Task: estimate the ML-r2SCAN meta-GGA result for the (110) surface of Zr3As (I-4).
Answer: work function φ 3.21 eV

Task: estimate the ML-r2SCAN+rVV10 result for amorphous Se0.75As0.11Ge0.11Te0.03 (remark: a learned potential made the glass).
Answer: ρ 4.30 g/cm3

Q: What does ML-r2SCAN meta-GGA give for hexagonal Au3Ru (P63/mmc, No. 194)?
A: The estimated electronic band gap is 0.00 eV.

Q: What does ML-r2SCAN+rVV10 give for the (0001) surface of Y4Au3Al (R-3m)?
A: The work function φ is 3.11 eV.

Task: estimate the ML-r2SCAN+rVV10 with HSE06 band edges result for the Ta3N5 (110)/AlInN2 (100) [wurtzite (11-20)] heterojunction.
Answer: valence-band offset (Ta3N5 minus AlInN2) 0.15 eV

Q: What does ML-r2SCAN+rVV10 give for trigonal CoLuS3 (P-3m1, No. 164)?
A: The shear modulus is 31.1 GPa.

Q: What does ML-r2SCAN with HSE06 band edges give for a N-for-O substitution (NO) in trigonal Br2CaH2O2Sr (P3m1, No. 156) (Δμ at the growth limit of lowest defect ΔHf) (remark: further charges may be stable)?
A: The midgap formation energy is 3.54 eV.

Task: estimate the ML-HSE06 hybrid DFT result for Ge12H13ClN2O4 (P21).
Answer: estimated electronic band gap 2.91 eV

Q: What does ML-r2SCAN meta-GGA give for trigonal LaPt4Rh2Sb4Sr2 (P-3m1, No. 164)?
A: The ωp is 3.86 eV.

Q: What does ML-r2SCAN meta-GGA give for CaHf in contact with a-HfSiO4, with 4.5 interfacial O atoms per nm² (remark: a learned potential made the glass)?
A: The unrelaxed interfacial separation energy per unit area is 2.47 J/m².

Q: What does ML-r2SCAN+rVV10 give for amorphous In0.59Sn0.34Mg0.07O1.64 (remark: a learned potential made the glass)?
A: The formation energy per atom is -1.83 eV/atom.

Q: What does an ML model of a dielectric-dependent hybrid + spin-orbit coupling give for the junction between Ba0.5Ca0.5HfO3 and NaTa0.5Sb0.5O3 grown on AgTa0.75Nb0.25O3(001) (remark: this method failed a lab check)?
A: The conduction-band offset (NaTa0.5Sb0.5O3 minus Ba0.5Ca0.5HfO3) is -1.03 eV.